LaAsS (Pnma); ML-hybrid DFT (HSE06); high-frequency dielectric constant 11
GaCoS2F2 (I-4c2); ML-DFT (r2SCAN); r2SCAN-calculated ε$_{inf}$ 6.7
SmO(O2) (C2/m); ML-DFT (r2SCAN); high-frequency dielectric constant 4.2
KSc$_{3}$In$_{2}$Se$_{2}$S$_{6}$ (P2); ML-DFT (r2SCAN); r2SCAN-calculated ε$_{inf}$ 6.1
BeZn$_{2}$P$_{6}$ (Pna2$_{1}$); ML-DFT (r2SCAN); r2SCAN-calculated ε$_{inf}$ 9
FeInAlF6 (C2); ML-hybrid DFT (HSE06); high-frequency dielectric constant 2.3
C$_{3}$H$_{5}$N$_{9}$O$_{3}$ (P1); ML-hybrid DFT (HSE06); high-frequency dielectric constant 2.8
C$_{8}$H$_{5}$CuN$_{7}$O$_{2}$ (P-1); ML-DFT (r2SCAN); high-frequency dielectric constant 3.3
CsPaTeO$_{6}$ (Imma); ML-hybrid DFT (HSE06); high-frequency dielectric constant 3.6
CsCdBr$_{3}$ (P6$_{3}$/mmc); ML-r2SCAN and r2SCAN+rVV10; high-frequency dielectric constant 3.3
YMgCuP$_{2}$ (P3m1); ML-hybrid DFT (HSE06); high-frequency dielectric constant 11
Ra2MgWO6 (C2/c); ML-r2SCAN and HSE06; high-frequency dielectric constant 4.1
BaSr$_{2}$O$_{3}$ (Pnma); ML-r2SCAN and r2SCAN+rVV10; high-frequency dielectric constant 3.7
MnMoTeO$_{6}$ (P-42$_{1}$m); ML-DFT (r2SCAN); r2SCAN-calculated ε$_{inf}$ 5.1
Ca10LaFeSi3PbO21 (C2/c); ML-r2SCAN+U and HSE06; high-frequency dielectric constant 3.4
RaTa$_{2}$O$_{6}$ (Pbam); ML-hybrid DFT (HSE06); high-frequency dielectric constant 4.2
Y3MnGaS7 (P63); ML-hybrid DFT (HSE06); high-frequency dielectric constant 6.4
MgB$_{11}$C$_{2}$ (P4$_{2}$/n); ML-DFT (r2SCAN); high-frequency dielectric constant 7.6
HgZn$_{4}$Al$_{2}$Se$_{8}$ (P2); ML-DFT (r2SCAN); r2SCAN-calculated ε$_{inf}$ 6.4
LiMnO(AsO$_{4}$) (P-1); ML-hybrid DFT (HSE06); high-frequency dielectric constant 4.7
Hf$_{2}$VFeF$_{8}$ (Pmn2$_{1}$); ML-hybrid DFT (HSE06); high-frequency dielectric constant 2.9
Ba$_{4}$PoTe$_{3}$P$_{6}$O$_{27}$ (P2$_{1}$/c); ML-hybrid DFT (HSE06); high-frequency dielectric constant 3.2
ScInN2 (P-1); ML-DFT (r2SCAN); high-frequency dielectric constant 7.6
Na$_{4}$Cu$_{2}$MnTiO$_{8}$ (P-1); ML-r2SCAN+U and HSE06; high-frequency dielectric constant 4.3